Surrogate-model predictions

crystal & symmetry & case & method & binding energy (positive if they attract) (between neutral defects) [eV] \\
\hline
monoclinic HfO2 & P21/c & Ag on Hf's site next to La on Hf's site & ML-predicted HSE06 & 1.08 \\